- TcCu6Ti2O9 (space group #15), at T = 300 K: ML-r2SCAN+U four-phonon share of heat-carrying phonon scattering in per cent 22.8
- Fe6Ca2BaO12 (space group #25), at T = 300 K: ML-r²SCAN four-phonon share of heat-carrying phonon scattering in per cent 8.8
- La3Al5O12 (space group Ia-3d), at 300 K: ML-r²SCAN four-phonon share of heat-carrying phonon scattering in per cent 2.22
- scandium(III) molybdate (space group #230), at T = 300 K: ML-r²SCAN four-phonon share of heat-carrying phonon scattering in per cent 30.1